Estimates for ideal, clean interfaces

estimated r2SCAN+rVV10 predicts that P63/mcm Sc5Ge3(10-10) on P-3m1 Ti2O(0001) has a work of separation of 3.63 J/m².
estimated r2SCAN+rVV10 gives HoTl(100) (Pm3̄m)/Ar(111) (Fm3̄m) (remark: this method failed a lab check: work of separation) a work of separation of 0.19 J/m².
estimated r2SCAN+rVV10 predicts that ScS(100) (Fm3̄m)/Hf₂N₂S(011̄1) (P3̄m1) (remark: this method failed a lab check: work of separation) has a work of separation of 1.17 J/m².
estimated r2SCAN+rVV10 gives Fm-3m Rh(111) on I4/mmm Bi2O2Te(112) (remark: this method failed a lab check: work of separation) a work of separation of 1.85 J/m².
estimated r2SCAN+rVV10 predicts that Pm-3m Pd3Sn(100) on F-43m InP(100) (remark: this method failed a lab check: work of separation) has a work of separation of 3.16 J/m².
estimated r2SCAN+rVV10 gives La(100) (Fm3̄m)/CuBSe₂(110) (I4̄2d) (remark: this method failed a lab check: work of separation) a work of separation of 1.66 J/m².
estimated r2SCAN+rVV10 gives Pm-3m Ba3SnO(110) on Immm Nb3B4(001) a work of separation of 1.42 J/m².
estimated r2SCAN+rVV10 predicts that Al(111) in contact with Na₂O(110) (remark: this method failed a lab check: a work of adhesion's change between two substrates) has a work of separation of 1.41 J/m².
estimated r2SCAN+rVV10 gives Pm-3m CuAu3(111) on P63/mmc TaS2(0001) a work of separation of 1.03 J/m².
estimated r2SCAN+rVV10 gives Mo(110) in contact with Zr-ended ZrB₂(0001) (remark: this method has passed no lab check, and failed one on pairs that react) a work of separation of 4.65 J/m².
estimated r2SCAN+rVV10 predicts that YSi(010) (Cmcm)/Zr₂Si(101) (I4/mcm) has a work of separation of 1.93 J/m².
estimated r2SCAN+rVV10 gives Al(100) (Fm3̄m)/CaAg(001) (Cmcm) a work of separation of 1.84 J/m².
estimated r2SCAN+rVV10 predicts that Sc₅Si₃(101̄0) (P6₃/mcm)/YSi(001) (Cmcm) has a work of separation of 2.13 J/m².
estimated r2SCAN+rVV10 gives Tl(0001) in contact with LiYF₄(101) (remark: this method failed a lab check: a work of adhesion's change between two substrates) a work of separation of 0.32 J/m².
estimated r2SCAN+rVV10 gives ZnSiAs₂(100) (I4̄2d)/ZnGa₂Se₄(001) (I4̄) a work of separation of 1.02 J/m².
estimated r2SCAN+rVV10 gives HoS(100) (Fm3̄m)/Ca₄Bi₂O(001) (I4/mmm) (remark: this method failed a lab check: work of separation) a work of separation of 0.65 J/m².